formula	symmetry	functional	formation energy [eV per atom]
Ba9MgSn4O4	Pmma	ML-r2SCAN	-1.67